{"formula": "Y2ScInS6", "sg": "R3", "xc": "ML-r2SCAN+rVV10", "remark": "without LO-TO splitting", "highest Γ-point phonon frequency [1/cm]": 339}
{"formula": "amorphous silicon aluminum tantalum oxynitride (Si0.44Al0.4Ta0.16O1.414N0.31)", "xc": "ML-r2SCAN meta-GGA", "remark": "a learned potential made the glass", "formation energy [eV per atom]": -2.60}
{"formula": "amorphous silicon magnesium oxynitride (Si0.98Mg0.02O1.515N0.31)", "xc": "ML-r2SCAN+rVV10", "remark": "a learned potential made the glass", "mass density [g/cc]": 2.39}
{"formula": "tetragonal Ga4ZnHgS8", "sg": "P-4", "xc": "ML-r2SCAN meta-GGA", "electron band mass [m_e]": 0.245}
{"formula": "tetragonal PbZn9Ge2", "sg": "I4/m", "xc": "ML-r2SCAN meta-GGA", "bulk modulus K [GPa]": 71}
{"formula": "BeTe (110)/HfSiO4 (110) heterointerface, coincidence cell 2", "xc": "ML-r2SCAN+rVV10 with HSE06 band edges", "ΔEv (BeTe relative to HfSiO4) [eV]": 4.69}
{"formula": "AlxGa1−xSb (x = 0.3125)/In0.1875Al0.6875Ga0.125As0.125Sb0.875 grown on GaSb(110)", "xc": "ML-HSE06+SOC", "remark": "this method failed a lab check", "ΔEv (Al0.3125Ga0.6875Sb relative to In0.1875Al0.6875Ga0.125As0.125Sb0.875) [eV]": 0.19}
{"formula": "trigonal MnZn4S5", "sg": "P3m1", "xc": "ML-HSE06 hybrid DFT", "estimated band gap [eV]": 3.33}
{"formula": "Ir (110) on As2S3 (010), coincidence cell 2", "xc": "ML-r2SCAN+rVV10", "remark": "this method failed a lab check", "work of separation (WoS) [J/m2]": 2.66}
{"formula": "R-3 MnTiO3(01-12) on I41/amd TaBO4(110)", "xc": "ML-r2SCAN+rVV10 with HSE06 band edges", "ΔEv (MnTiO3 relative to TaBO4) [eV]": 1.63}
{"formula": "orthorhombic Ga2Sr2O5", "sg": "Ima2", "case": "single Sr ↔ Ga site swap, charge: 0", "xc": "ML-r2SCAN meta-GGA", "swap energy ΔE_swap for two nearby atoms [eV]": 3.21}
{"formula": "amorphous silicon tellurium oxynitride (Si0.75Te0.25O1.042N0.639)", "xc": "ML-r2SCAN with HSE06's shift", "remark": "a learned potential made the glass; this method failed a lab check", "estimated Tauc-plot optical bandgap [eV]": 3.44}